Estimates, from a fitted model

Cu2TeCl6 sample notes — ML-estimated highest phonon frequency should be 9.37 THz. PbCr0.01Mo0.99O4 sample notes — ML-estimated highest phonon frequency should be 25.2 THz. Dy3BMoO9 sample notes — ML-estimated highest phonon frequency should be 41.1 THz. monoclinic Sr4Nb2O9 (#14) sample notes — ML-estimated highest phonon frequency should be 26.1 THz. trigonal Ba2SrSb2 (#164) sample notes — ML-estimated highest phonon frequency should be 3.76 THz. FeCo3O4 sample notes — ML-estimated highest phonon frequency should be 16.7 THz. K2LiSc0.99Sr0.01F6 sample notes — ML-estimated highest phonon frequency should be 15.5 THz. cubic LiBr0.13Cl0.87 (#225) sample notes — ML-estimated highest phonon frequency should be 7.15 THz.